formula  symmetry  case  method  adsorption energy of O by RPBE [eV]
Pd2USi2  I4/mmm  (103) surface  ML-RPBE  -1.75